Estimates, from a fitted model

GeO4Ti is characterized by an ML-estimated C13 of 167 GPa.

Hint: Dy$_{2}$AlV$_{3}$O$_{12}$ has an ML-estimated second-order elastic constant C13 of 94 GPa.